Q: What does ML-r²SCAN give for the (100) surface of AlLiBa₂S₄ (I-4, No. 82)?
A: The ionization energy is 5.82 eV.

Task: estimate the ML-r2SCAN+rVV10 result for a film of I4₁/amd HfSiO₄(110) on F-43m ZnSe(110) (remark: this method failed a lab check).
Answer: work of separation 0.44 J/m²

Q: What does an ML model of the study of a defect (r2SCAN, against HSE06's band edges) give for a Si_In center in Sn₃In₄O₁₂ (P-1, No. 2) (remark: further charges may be stable)?
A: The defect formation energy E_f (EF at midgap, most favorable chemical potentials) is -0.54 eV.

Task: estimate the ML-r²SCAN result for InAl₇As₃P₅ (P-1, No. 2) (temperature: 300).
Answer: isotopically pure average lattice thermal conductivity at room temperature (r2SCAN, BTE) 25.1 W m⁻¹ K⁻¹